| formula | space group | case | functional | surface energy γ [J m⁻²] |
|---|---|---|---|---|
| strontium rhodium phosphide (SrRh6P4) | P-6m2 | (11-21) surface | ML-RPBE | 1.00 |